Predictions of a model fitted to DFT for possibly hypothetical materials:

compound, space group, system, functional, remark, result
a-SiO2/a-HfO2 interface with Ge–Tl oxide interlayer (cation ratio 50:50), -, -, ML-r²SCAN, a learned potential made the glass; this method failed a lab check; the HfO2 is largely crystalline, V_th shift -0.807 V
glassy Zr63N22Pd9Ti6, -, -, ML-r²SCAN, a learned potential made the glass, volumetric mass density 6.78 g/cm³
glassy ZnO-SrO-SiO2 (molar ratio 41:38:21), -, -, ML-r2SCAN+rVV10, a learned potential made the glass, Young modulus 66 GPa
"film of MgCu2-type ZrW2(100) on orthorhombic RuAs2(101), fit 2", -, -, ML-r2SCAN+rVV10, this method failed a lab check, work of interfacial separation 4.38 J m⁻²
β-Al1.5In0.5O3/β-AlIn0.5Ga0.5O3 on β-In0.25Ga1.75O3(001), -, -, an ML model of a dielectric-dependent hybrid with spin–orbit coupling, this method failed a lab check, valence-band offset (β-Al1.5In0.5O3 minus β-AlIn0.5Ga0.5O3) -0.26 eV
Ge(111)–HfN interface, -, -, ML-r²SCAN, -, interface energy per unit area 1.28 J m⁻²
LaNi2SbAs, "P4/nmm, no. 129", -, ML-r²SCAN, -, plasma frequency 3.56 eV
Sr6YMnV2CuO14, "P-1, no. 2", -, ML-r2SCAN+U and HSE06, -, static dielectric constant ε_0 27.9
YTaNi2Sn2, Pmn21, Te on Ta's site, ML-DD-RSH-CAM, further charges may be stable, ε(+/0) − E_v 0.40 eV
nickel antimonate (NiSb2O6), "P-31m, no. 162", (10-11) facet, ML-r²SCAN, -, ionisation energy 7.14 eV
Gd3MgAlZnTeS7, "P2, no. 3", -, ML-r²SCAN, -, bulk elastic modulus 64 GPa
Ta7Zn2Pt3, "R-3m, no. 166", (10-11) facet, "ML-BEEF-vdW, on RPBE's structures", -, "ΔE_ads of H* (DFT, BEEF-vdW) -0.80 eV"